Estimates, from a fitted model

Columns: ML-estimated lattice constant c [Angstrom]; ML-estimated linear thermal expansion coefficient [10⁻⁶ K⁻¹]
Cr2Hf0.02Zr0.98O8 [P-3m1]: 6.0, 10
Ca₀.₃Na₀.₇Fe₂As₂ [I4/mmm]: 13.1, 22
PrBiS₂Se [P4/nmm]: 15.3, 14
HfTi₂Ru₄Sb₄ [I4̄2m]: 9.4, 9
CeCuClO [P4/nmm]: 10.1, 16
HoCo4.2Au0.8 [P6/mmm]: 6.6, 11
In₀.₁Ga₀.₉AgTe₂ [I4̄2d]: 12.7, 8
YBrO [P4/nmm]: 8.0, 18
Ir₃Fe₁₃B₂ [P6/mmm]: 4.66, 9
Al₂₁Ni₈ [I4₁/a]: 9.0, 14
B₂CuGe₅Mg₂ [P4/mbm]: 7.4, 12
PtBr₂ [R3̄m]: 14.4, 24
CsBe₄P₃ [P4/mmm]: 8.8, 16
LiHg₃SbO₆ [R3̄c]: 12.5, 15
Ca2GaBrN2 [R-3m]: 23.3, 12
RbMg2Ni2F9 [R-3m]: 15.5, 16
PtCs₀.₆Rh₀.₄ [P6₃/mmc]: 7.3, 18
Hf₂GaCo₅Si₂ [P4/mbm]: 4.85, 9
AgScZr₂S₆ [P3̄1c]: 13.1, 10
K₂PdI₂Br₄ [I4/mmm]: 9.4, 42
LaSb2Pt [P4/nmm]: 10.7, 14
Ba₂Zr₆CF₁₇ [I4/m]: 9.7, 15
LuSm(CrO₃)₂ [P6₃cm]: 11.8, 9
Al₃.₈₉C₂.₇₁N₀.₂₉ [R3̄m]: 29.7, 7.9
CeCu₀.₈₃₂₅Pt₀.₂₇₇₅Au₂ [P4/nmm]: 7.5, 14
Zr₂AlSm₅B₂ [P4/mbm]: 8.4, 10
As₇Au₁₂Rb₂ [P6̄]: 6.7, 22
K₂MoBr₆ [P3̄m1]: 10.1, 33
RbSc₂P₂ [I4/mmm]: 16.1, 18
Ba(ReO₄)₂ [P3̄m1]: 10.4, 20
Ta₂BO [P6₃/mmc]: 11.1, 6.6
Nd₂Fe₁₄.₇₅Cr₂.₂₅ [R3̄m]: 10.9, 11